Machine-learning estimates, not calculations

Within ML-r2SCAN+rVV10, orthorhombic PtGe<sub>2</sub>(010) on top of monoclinic Ni<sub>3</sub>Sn<sub>4</sub>(001) is found to have a work of separation of 1.88 J/m².

Pbcn FeAl3Si2(100) on Cmcm ZrSi2(001) was studied in ML-r2SCAN+rVV10, where its work of separation equals 2.24 J/m².

Pa-3 PdSb2(110) on P42/mnm TiO2(110) was studied in ML-r2SCAN+rVV10 (remark: this method failed a lab check: work of separation), where its work of separation equals 0.64 J/m².

tetragonal TaRu(101) on top of L12 ScRh<sub>3</sub>(110) was studied in ML-r2SCAN+rVV10, where its work of separation equals 5.04 J/m².

Within ML-r2SCAN+rVV10, chalcopyrite-type ZnSnSb<sub>2</sub>(100) on top of tetragonal CdZnTe<sub>2</sub>(001) [zincblende (100)] is found to have a work of separation of 0.48 J/m².

tetragonal Hf<sub>3</sub>Ge<sub>2</sub>(110) on top of face-centered cubic Pt(111) was studied in ML-r2SCAN+rVV10, where its work of separation equals 5.33 J/m².

Within ML-r2SCAN+rVV10, C15 PrPt<sub>2</sub>(110) on top of 413 MAX phase AlTi<sub>4</sub>N<sub>3</sub>(0001) is found to have a work of separation of 4.2 J/m².

Pm-3m VIr3(110) on R-3m NaScO2(10-14) was studied in ML-r2SCAN+rVV10 (remark: this method failed a lab check: work of separation), where its work of separation equals 1.13 J/m².

Within ML-r2SCAN+rVV10, cubic Si(110) on top of tetragonal SnO(001) is found to have a work of separation of 0.89 J/m².

orthorhombic BiNbO<sub>4</sub>(010) on top of cubic CaF<sub>2</sub>(110) was studied in ML-r2SCAN+rVV10, where its work of separation equals 0.63 J/m².

Within ML-r2SCAN+rVV10, orthorhombic Pt<sub>2</sub>Ge<sub>3</sub>(001) on top of tetragonal Bi<sub>2</sub>O<sub>2</sub>Se(112) (remark: this method failed a lab check: work of separation) is found to have a work of separation of 1.18 J/m².

monoclinic CuAl(10-1) on top of hexagonal MnTe(10-10) was studied in ML-r2SCAN+rVV10 (remark: this method failed a lab check: work of separation), where its work of separation equals 1.05 J/m².